Task: estimate the ML-r2SCAN+rVV10 with HSE06 band edges result for V3Sb (111) (Pm-3n)/CdSe (110) (F-43m) (remark: this method failed a lab check).
Answer: Schottky barrier height for electrons -0.23 eV

Task: estimate the ML model of a dielectric-dependent hybrid + spin-orbit coupling result for a CaZrO3/KTaxSb1−xO3 (x = 0.5) heterostructure on SrTiO3(001) (remark: this method failed a lab check).
Answer: hole barrier from CaZrO3 into KTa0.5Sb0.5O3 0.32 eV

Q: What does ML-hybrid DFT (HSE06) give for Mg3HfO2(BO3)2 [P2_1/c]?
A: The predicted VBM–CBM gap is 6.37 eV.

Q: What does ML-DFT (r2SCAN) give for a (0001)-oriented surface of RbY2Al10Pt3 intermetallic [P6/mmm]?
A: The work function is 1.84 eV.

Task: estimate the ML-r2SCAN+rVV10 with HSE06 band edges result for Pd (111) on top of YVO4 (110) (zircon type).
Answer: Schottky barrier height for electrons 0.76 eV

Q: What does ML-DFT (r2SCAN) give for a-Zn0.54Ge0.34Sn0.12O1.46 (remark: a learned potential made the glass)?
A: The total dielectric constant (electronic + ionic) is 11.6.

Task: estimate the ML-hybrid DFT (HSE06) result for Ba6CdCuO8 [P3].
Answer: electronic contribution to the dielectric constant 3.93

Task: estimate the ML-r2SCAN+rVV10 result for Ce2Se2IBr [Pm].
Answer: formation energy from the elements -2.11 eV per atom

Task: estimate the ML-DFT (r2SCAN) result for Sm3ScPd8Pb4 intermetallic [P6_3/mmc].
Answer: plasma frequency ωp 3.18 eV

Task: estimate the ML-r2SCAN+U result for the strontium iron oxide SrFe2O4 [Pnma] (remark: without LO-TO splitting).
Answer: highest-frequency Γ mode without LO–TO splitting 633 cm^-1

Q: What does ML-DFT (r2SCAN) give for a single hafnium impurity atom in fcc gold?
A: The dissolution energy from the elemental solute is -1.80 eV.

Q: What does ML-DFT (r2SCAN) give for the ruthenium technetium nitride RuTc5N3 [R3m]?
A: The shear elastic modulus is 189 GPa.

Q: What does ML-r2SCAN and r2SCAN+rVV10 give for Hg2ZnTe2S [Cmc2_1]?
A: The electronic contribution to the dielectric constant is 10.2.

Task: estimate the ML-DFT (r2SCAN) result for crystalline IrNb on amorphous HfSiO4 with 7 O/nm² between them (remark: a learned potential made the glass; this method failed a lab check).
Answer: effective work function 5.02 eV

Task: estimate the ML-DFT (r2SCAN) result for the (001) surface of LiTl2PaTe4 [P2/m].
Answer: ionization potential 4.19 eV

Task: estimate the ML-BEEF-vdW, on RPBE's structures result for a (1 1 0)-oriented surface of chalcopyrite magnesium germanium arsenide.
Answer: N adsorption energy (BEEF-vdW) 0.78 eV